Properties predicted by machine learning.

Compound, Symmetry, Case, Method, Percentage contribution of tunneling to thermal conductivity
As1 Mg2 N3 Sn2, C2, 300 K, ML-DFT-r2SCAN, 0.3
Br10 Cl2 I1 Mo2, P-1, 300 K, ML-r²SCAN+U+rVV10, 19.7
Ba2 In1 La1 S5, Cmc2_1, 300 K, ML-r²SCAN+rVV10, 9.0
Dy1 Li1 O12 P4, Pna2_1, 300 K, ML-DFT-r2SCAN, 18.9
MnAl2Te4, I-4, at 300 K, ML-r²SCAN+rVV10, 1.1
Ag1 As2 In3 Te2, P-4m2, 300 K, ML-r²SCAN+rVV10, 4.3
Ag1 Al1 O8 Se2, C2/m, 300 K, ML-r²SCAN+U, 24.6
Co1 F6 Si1, R-3, 300 K, ML-r²SCAN+U, 4.8
Cu2 Mn1 O6 Zn1, R-3, 300 K, ML-DFT-r2SCAN, 3.8
O6 Ra1 Rb1 W1 Y1, F-43m, 300 K, ML-DFT-r2SCAN, 7.8
SrAu2SnSe4, I222, at 300 K, ML-r²SCAN+rVV10, 16.7
Ga2 Se4 Zn1, I-4, 300 K, ML-DFT-r2SCAN, 1.0
As2 Rb2 S6, Immm, 300 K, ML-r²SCAN+rVV10, 20.6
As1 Bi1 O4, C2/c, 300 K, ML-DFT-r2SCAN, 9.1
Li2 Se1 Te3 Y2, Cm, 300 K, ML-r²SCAN+rVV10, 4.9
AlAgSeS, P1, at 300 K, ML-DFT-r2SCAN, 19.4
I2 Mg1, P-3m1, 300 K, ML-r²SCAN+rVV10, 2.9
In1 O4 Pr1 Ra1, P2_1/c, 300 K, ML-DFT-r2SCAN, 24.2
Cd6 Ge1 Si2 Te12, I-42m, 300 K, ML-DFT-r2SCAN, 8.0
Hg1 O4 W1, C2/c, 300 K, ML-r²SCAN+rVV10, 7.0
Sb1 Sr1 Zn1, C2/m, 300 K, ML-r²SCAN+rVV10, 4.2
Ca3 Li2 Ni1 O6, C2/m, 300 K, ML-r²SCAN+U, 15.2
Ag6 S8 Ta1 V1, P-4m2, 300 K, ML-r²SCAN+rVV10, 8.5
B2 In1 O6 Y1, R-3, 300 K, ML-r²SCAN+U, 2.7
Li2Ti(IO3)6, R-3, at 300 K, ML-DFT-r2SCAN, 29.9
YAgTe2, P-421m, at 300 K, ML-r²SCAN+rVV10, 13.5
Ag1 As2 In3 S2, P-4m2, 300 K, ML-r²SCAN+rVV10, 5.8
Tl2SeO3, Pnma, at 300 K, ML-r²SCAN+rVV10, 33.5
MgTaF7, P21/m, at 300 K, ML-DFT-r2SCAN, 26.1
Bi2 O2 S3 Sr2, C2/m, 300 K, ML-DFT-r2SCAN, 12.5
Al2WCl8, C2/c, at 300 K, ML-r²SCAN+U+rVV10, 22.0
As1 Sb1 Se4, P1, 300 K, ML-r²SCAN+rVV10, 14.9